Values estimated by a neural network:

Calculations on K8Mn3Cl4F10 in P-4 with ML-r2SCAN+U and HSE06 yield a total (electronic + ionic) dielectric constant of 8.